ML-r2SCAN gives Mo$_3$Al on a-SiO$_2$ (remark: a learned potential made the glass; this method failed a lab check) an effective gate work function φ$_m$,eff of 4.0 eV.
ML-r2SCAN predicts that AlW on a-HfO$_2$, with 4.5 interfacial O atoms per nm² (remark: a learned potential made the glass; this method failed a lab check) has an effective gate work function φ$_m$,eff of 3.8 eV.
ML-r2SCAN gives crystalline NbZrC$_2$ on a-HfO$_2$ (remark: a learned potential made the glass; this method failed a lab check) an effective gate work function φ$_m$,eff of 4.0 eV.
ML-r2SCAN predicts that Ta$_3$Y on a-ZrO$_2$ (remark: a learned potential made the glass; this method failed a lab check) has an effective gate work function φ$_m$,eff of 3.6 eV.
ML-r2SCAN predicts that crystalline Ti3AgN4 on a ZrO2 substrate (remark: a learned potential made the glass; this method failed a lab check) has an effective gate work function φ$_m$,eff of 3.9 eV.
ML-r2SCAN predicts that crystalline Ti$_3$AlN$_4$ on a-ZrO$_2$, with 2 interfacial O atoms per nm² (remark: a learned potential made the glass; this method failed a lab check) has an effective gate work function φ$_m$,eff of 3.9 eV.
ML-r2SCAN predicts that crystalline TaZrN2 on amorphous Al2O3 (remark: a learned potential made the glass; this method failed a lab check) has an effective gate work function φ$_m$,eff of 4.5 eV.
ML-r2SCAN predicts that crystalline W$_3$Al on a-HfO$_2$, with 7 interfacial O atoms per nm² (remark: a learned potential made the glass; this method failed a lab check) has an effective gate work function φ$_m$,eff of 4.1 eV.